Approximate values from a learned model for materials that may not exist (not simulated directly).

[ML-HSE06] C5H3NiAs8NaO2 (space group C2/c): predicted band gap = 1.77 eV
[ML-r2SCAN+rVV10] Bi(0001) covered by NdMg2(111) (remark: this method failed a lab check): work of separation (WoS) = 1.45 J/m^2
[ML-r2SCAN] Ca3Ta on amorphous ZrO2 with 7 O/nm² between them (remark: a learned potential made the glass): unrelaxed work of separation = 3.32 J/m^2
[ML-r2SCAN] NiGe (nickel germanide) (space group P213), (110) slab: specific surface energy = 0.68 J/m^2
[ML-r2SCAN] NaIn3P2 (space group Imma), (010) slab: specific surface energy = 0.47 J/m^2
[ML-PBEsol] TiPt5Si (space group I4/mmm), (001) slab: specific surface energy = 1.91 J/m^2
[ML-r2SCAN+rVV10] monolayer PtS2 on Rh(111): unrelaxed work of separation W_sep = 2.00 J/m^2
[ML-HSE06 + spin-orbit coupling] InxGa1−xP (x = 0.5)/GaAs1−xPx (x = 0.4375) heterojunction on In0.125Ga0.875As(001) (remark: this method failed a lab check): electron barrier from the first layer into the second layer = 0.04 eV